## CdSiP2 (No. 33), (100) slab
ML-DFT-r2SCAN results
predicted surface gap: 1.30 eV

## Cr2(TeO3)3 (No. 165), (0001) slab
ML-DFT-r2SCAN results
predicted surface gap: 2.04 eV